Surrogate-model predictions

## Ge, Na_i-N_Ge pair
ML-predicted HSE06 results
binding energy (isolated defects minus complex) for neutral defects: 1.28 eV

## monoclinic HfO2, Ni_i-Cu_i pair
ML-predicted HSE06 results
binding energy (isolated defects minus complex) for Cu_i²⁺ + Ni_i²⁺ → (Cu_i-Ni_i)⁴⁺: -0.71 eV

## ordered Hf0.5Zr0.5O2 [Pc, No. 7], Cu_i-Y_Hf pair, modeled as an ordered alloy
ML-predicted HSE06 results
binding energy (isolated defects minus complex) for Y_Hf⁻ + Cu_i⁻ → (Y_Hf-Cu_i)²⁻: 0.14 eV

## 3C-SiC, Sb_Si-S_C pair
ML-estimated HSE06 results
binding energy (isolated defects minus complex) for S_C²⁺ + Sb_Si⁺ + e⁻ → (S_C-Sb_Si)²⁺: -0.95 eV

## α-quartz SiO2, Cu_i-Na_Si pair
ML-HSE06 results
binding energy (isolated defects minus complex) for neutral defects: 7.68 eV

## anatase TiO2 [I41/amd], interstitial Cu next to interstitial Ti
estimated HSE06 results
binding energy (isolated defects minus complex) for Cu_i²⁺ + Ti_i⁴⁺ → (Cu_i-Ti_i)⁶⁺: -0.7 eV

## hexagonal GeO2, S_O-K_Ge pair
ML-estimated HSE06 results
binding energy (isolated defects minus complex) for K_Ge²⁻ + S_O⁰ → (K_Ge-S_O)²⁻: 2.07 eV

## alpha-Al2O3 [R-3c], Be on Al's site next to interstitial F
ML-estimated HSE06 results
binding energy (isolated defects minus complex) for Be_Al⁰ + F_i⁰ → (Be_Al-F_i)⁰: 1.38 eV

## HfSiO4 [I41/amd], Ge on Hf's site next to Mo on Hf's site
ML-HSE06 results
binding energy (isolated defects minus complex) for Ge_Hf⁰ + Mo_Hf⁺ → (Ge_Hf-Mo_Hf)⁺: 0.05 eV

## C-type Y2O3, Se_O-Ge_Y pair
surrogate HSE06 results
binding energy (isolated defects minus complex) for Ge_Y⁺ + Se_O⁴⁺ → (Ge_Y-Se_O)⁵⁺: 0.48 eV

## ceria (CeO<sub>2</sub>), complex formed by a silver-for-cerium substitution and a carbon-for-cerium substitution
estimated HSE06 results
binding energy (isolated defects minus complex) for Ag_Ce³⁻ + C_Ce²⁻ → (Ag_Ce-C_Ce)⁵⁻: 0.13 eV

## wurtzite GaN [P63mc], B on Ga's site next to interstitial Mn
ML-estimated HSE06 results
binding energy (isolated defects minus complex) for B_Ga⁰ + Mn_i³⁺ → (B_Ga-Mn_i)³⁺: 1.45 eV